About these data: all values are estimated by a machine-learned model of the named method and are neither calculated nor measured. Some random noise has been added.

Within the surrogate DFT (r2SCAN) approximation, the interfacial segregation energy (energy at the preferred interface site, taking the semiconductor interior as zero) for Ti at an interstitial site at the boundary between Ge(001) and a film of amorphous Al$_{0.8}$Y$_{0.2}$O$_{1.5}$ (remark: an idealized interface; a learned potential made the glass) takes the value about -3.47 eV.
The value we adopt for the surrogate DFT (r2SCAN) segregation energy (negative when the best interface site is more stable than a site inside the semiconductor) of S substituting for Si at the junction of ScNi$_{2}$Ga and Si(001) (remark: an idealized interface) is -2.6 eV.
Going by surrogate DFT (r2SCAN), the bulk-to-interface transfer energy (dopant energy at the best interface site minus that in the semiconductor) for the Cu_i defect at the Si(001) face beneath a layer of YIr (remark: an idealized interface) should be -2.3 eV.
The interface segregation energy (lowest-energy interface site minus semiconductor bulk site) obtained with surrogate DFT (r2SCAN) for C substituting for Si at the interface of Zr$_{5}$Te$_{4}$ (relaxed from COD 8101423) on Si(110) (remark: an idealized interface) is about -1.71 eV.
Here the segregation energy per dopant atom for ZrGe$_{2}$ (C49) on Si(001) with a substitutional Sb atom at the interface (remark: an idealized interface) is given by surrogate DFT (r2SCAN) as -0.9 eV.
The short answer is that the surrogate DFT (r2SCAN) best-site segregation energy (interface minus semiconductor interior) for an extra Zr atom between lattice sites at the interface between PdGe and Si(001) (remark: an idealized interface) is about -2.4 eV.
If surrogate DFT (r2SCAN) is used for Bi at a site normally held by Ge at the interface of Ge(001) with an overlayer of amorphous La$_{2}$O$_{3}$ (remark: an idealized interface; a learned potential made the glass), the resulting dopant segregation energy (positive if the dopant prefers the semiconductor interior to every interface site) is -1.0 eV.
For the Be-on-Si substitution located at the Si(111)/Y$_{2}$In boundary (remark: an idealized interface), the energy of segregation (dopant at the optimal interface site minus dopant in the semiconductor) expected from surrogate DFT (r2SCAN) is -2.14 eV.
The surrogate DFT (r2SCAN) result for the bulk-to-interface segregation energy of a single Sc interstitial in the interfacial region of Au/Si(111) (remark: an idealized interface) is -3.05 eV.
The surrogate DFT (r2SCAN) value of the dopant segregation energy for an interstitial Cr atom at the interface of Ge(001) with an overlayer of Cr (remark: an idealized interface) is -4.18 eV.
In this work, the interface segregation energy (lowest-energy interface site minus semiconductor bulk site) for the P-on-Ge substitution at the buried interface of Mo$_{3}$Si (A15)-covered Ge(110) (remark: an idealized interface) at the surrogate DFT (r2SCAN) level is -1.3 eV.
The solute segregation energy (energy with the dopant at its preferred interface site less that with it in the semiconductor) obtained with surrogate DFT (r2SCAN) for the Ga-on-Ge substitution at the interface of Hf$_{5}$Ge$_{3}$ (Mn5Si3 type) on Ge(111) (remark: an idealized interface) is about -0.6 eV.
Using surrogate DFT (r2SCAN), we find that the dopant segregation energy for an interstitial Pd atom placed at the PdCoO$_{2}$-on-Si(111) interface (remark: an idealized interface) is -1.1 eV.
The segregation energy (dopant energy at the best interface site minus that inside the semiconductor) for B substituting for Si sitting between the Hf$_{5}$Ge$_{3}$ film and the SiGe(001) surface (remark: an idealized interface), according to surrogate DFT (r2SCAN), is -1.0 eV.
